Surrogate-model predictions

Within ML-HSE06, the Y_Hf-O_i pair in monoclinic HfO2 is found to have a binding energy (positive if they attract) (Fermi level at the conduction band's bottom) of -0.07 eV.
Within ML-estimated r2SCAN, In on Si moving with a neighbouring V_Si with charge 0 in SiC (F-43m) (3C) is found to have a rate-limiting migration barrier of 5.31 eV.
Within surrogate HSE06, S on the O sublattice next to substitutional Mo on the Al site in α-Al2O3 (R-3c) is found to have a reaction energy gain for Mo_Al(+2) + S_O(0) → Mo_Al–S_O(+2) of 0.67 eV.
Within ML-predicted HSE06, the +1 state of diffusing Pt interstitials in AlN (wurtzite) is found to have a migration energy of 1.14 eV.